ML-r²SCAN, averaged at 300 K, over all directions gives SrCdS2 (space group Cm, no. 8) an average hole effective mass of 1.02 m0.
ML-DFT (r2SCAN) gives Cs2Ag4W3O12 (space group I4/mmm, no. 139) a mh* of 2.59 m0.
ML-DFT (r2SCAN) gives NaY2NbVCu7Se12 (space group P-1) a mh* of 1.71 m0.
ML-r²SCAN+rVV10 predicts that Mg3Al2In4Se8S4 (space group P-1) has a mh* of 2.29 m0.
ML-r²SCAN+rVV10 gives AlSbIr2Br12 (space group Pmmm, no. 47) a mh* of 3.3 m0.
ML-DFT (r2SCAN) predicts that Hf(SeO4)2 (space group I4_1/a, no. 88) has a mh* of 6.8 m0.
ML-r²SCAN+U+rVV10 gives Cs3CoI5 (space group Pnma) a mh* of 4.3 m0.
ML-DFT (r2SCAN) gives BaLu6Ge7O24 (space group P2_1/m, no. 11) a mh* of 11.4 m0.